LaFe₂GeSn [I4mm] by ML-r2SCAN -> bulk modulus B0 90 GPa
Cr3Re on amorphous Al2O3 by ML-r2SCAN (remark: a learned potential made the glass; this method failed a lab check) -> eWF 4.1 eV
glassy La₂O₃-doped SiO₂ (17 mol% La₂O₃) by ML-r2SCAN (remark: a learned potential made the glass) -> formation energy -3.2 eV atom⁻¹
Sr4MnCo3Ge4 [Cmce], Co migration by the interstitial mechanism, path: the easiest by ML-r2SCAN on a learned potential's paths -> Em 0.9 eV
amorphous SiO₂/HfO₂ with a mixed-oxide dipole layer (75% In, 25% Ga) by ML-r2SCAN (remark: a learned potential made the glass; this method failed a lab check; the HfO2 is largely crystalline) -> threshold-voltage change (ΔVTH) -0.11 V
Gd₂SeO₆ [C2/c] by ML-r2SCAN, with HSE06's ε∞ -> εs 15
Hg₀.₁₂₅Cd₀.₈₇₅Se–Zn₀.₃₁₂₅Mg₀.₆₈₇₅Se₀.₁₈₇₅Te₀.₈₁₂₅ heterointerface, coherently strained to (001)-oriented InP by ML-HSE06 with spin–orbit coupling (remark: this method failed a lab check) -> electron barrier from Hg₀.₁₂₅Cd₀.₈₇₅Se into Zn₀.₃₁₂₅Mg₀.₆₈₇₅Se₀.₁₈₇₅Te₀.₈₁₂₅ 1.6 eV
Sc2O2(SeO3) [P-1] by ML-r2SCAN -> εs 11
Hf₂N₂O [P-3m1], antisite N on the O sublattice by ML-HSE06 (remark: further charges may be stable) -> (0/−1) defect level above the top of the valence band 0.2 eV
(01-15) Sr₃Nb₂O₈ surface [R-3m], from the bulk band edges by ML-HSE06 -> ionisation energy 7.5 eV
Ti₂AuPt₄ [R-3m] by ML-r2SCAN -> estimated Eg 0.0 eV
ScHf₂InN [P4/mmm] by ML-r2SCAN -> formation energy per atom -0.9 eV atom⁻¹
glassy Al₀.₅₄Sr₀.₂₅Hf₀.₂₁OxNy (N/(N+O) = 0.46) by ML-r2SCAN (remark: a learned potential made the glass) -> static dielectric constant 13
In0.625Al0.375Sb/AlAs0.0625Sb0.9375 on GaSb(001) by ML-HSE06 with spin–orbit coupling (remark: this method failed a lab check) -> electron barrier from In₀.₆₂₅Al₀.₃₇₅Sb into AlAs₀.₀₆₂₅Sb₀.₉₃₇₅ 0.2 eV
Sr₂CoPdO₆ [P-1], T = 300 K by ML-r2SCAN+U -> κ_lat without phonon-isotope scattering 2.5 W/(m·K)
Th2Se5 [Pbcn], Ba on Se's site by ML-HSE06 (remark: further charges may be stable) -> (+1/0) defect level above the top of the valence band 0.8 eV